# Surrogate-model predictions

Calculations on SrNi₂CuGa₄ (R-3m) with ML-r2SCAN yield an estimated electronic band gap of 0.0 eV. Calculations on amorphous Si54Ca35Ni11 oxide with ML-r2SCAN+rVV10 (remark: a learned potential made the glass) yield a formation energy per atom (E_form) of -3.1 eV per atom. With ML-r2SCAN, we obtain for the (111) Cu₂CdAl₂S₅ surface (C222₁) a specific surface energy of 0.6 J/m². Calculations on SrBaSn2S4 (P2/m) with ML-r2SCAN+rVV10 yield a hole mass of 0.5 mₑ. With ML-r2SCAN+rVV10, we obtain for amorphous Si48Al41Y11 oxynitride with 15% N (remark: a learned potential made the glass) a mass density of 3.1 g/cm³. With ML-HSE06, we obtain for HfTi₃TaN₅ (P-3m1) an estimated electronic band gap of 0.0 eV. Calculations on Fm-3m LiBr(100) on Fd-3m C(100) with ML-r2SCAN+rVV10 (remark: this method failed a lab check) yield a work of separation (WoS) of 0.5 J/m². Calculations on LiAsF₆ (R-3) with ML-r2SCAN yield a hole mass of 18 mₑ.